ML estimates (not first-principles results):

ML-DFT-r2SCAN run on interface between TaV2 and CdZnTe2 (001) finished: γ_int = 0.6 J m-2
ML-DFT-r2SCAN run on interface between PtSi and GaSb (110) finished: γ_int = 0.5 J m-2
ML-DFT-r2SCAN run on Nb4N5 on InGaAs2(110) finished: γ_int = 1.7 J m-2
ML-DFT-r2SCAN run on interface between Ti3SiC2 and InAs (001) finished: γ_int = -0.8 J m-2
ML-DFT-r2SCAN run on interface between ScCo and Si (110), with interfacial Zn finished: γ_int = -0.1 J m-2
ML-DFT-r2SCAN run on interface between Na and InGaP2 (110) finished: γ_int = -0.6 J m-2
ML-DFT-r2SCAN run on interface between Er3Si5 and O-terminated diamond (110) finished: γ_int = -3.5 J m-2
ML-DFT-r2SCAN run on interface between TiN and Si (111), with interfacial O finished: γ_int = 0.4 J m-2